Estimates from a network trained on simulations for possibly hypothetical materials (not simulated directly).

Fd-3m Bi2Ir2O7(100) on Fm-3m NaF(100) by ML-r2SCAN+rVV10 with HSE06 band edges (remark: this method failed a lab check) => n-type barrier height 3.80 eV
AuMoNiZn3Zr3 (space group P-6) by ML-r2SCAN => intraband plasma frequency 2.84 eV
amorphous boron zirconium aluminum silicon oxynitride (B0.78Zr0.12Al0.06Si0.04O0.632N0.632) by ML-r2SCAN+rVV10 (remark: a learned potential made the glass) => volumetric mass density 2.69 g/cc
Br2IrMoTe8 (space group I222) by ML-r2SCAN+rVV10 => estimated bandgap energy 0.58 eV
Al4GaP5 (space group Imm2), sulfur-on-phosphorus substitution (S_P) by ML-HSE06 (remark: further charges may be stable) => (0/+) CTL above the VBM 2.28 eV
Au5Ba9Ge3Mg (space group P-6) by ML-r2SCAN => intraband plasma frequency 1.45 eV
AlMn4Nb (space group P-1), Al–Nb exchange defect, charge: 0 by ML-r2SCAN => formation energy of a pair of neighbouring anti-site defects 0.33 eV
amorphous Ge25Se13Te62 by ML-r2SCAN+rVV10 (remark: a learned potential made the glass) => volumetric mass density 5.22 g/cc
amorphous silicon scandium oxynitride (Si0.87Sc0.13O1.632N0.202) by ML-HSE06 (remark: a learned potential made the glass) => estimated Eg (with band tails) 4.88 eV
BiLu3Se6 (space group P42_12) by ML-r2SCAN => rigidity modulus 24.9 GPa
Ga2Ge2O7 (space group Cmc2_1) by ML-r2SCAN => hole effective mass mh* 4.5 m_0
C8H12Li2N2O13 (space group P2_1/m) by ML-r2SCAN+rVV10 => estimated bandgap energy 3.02 eV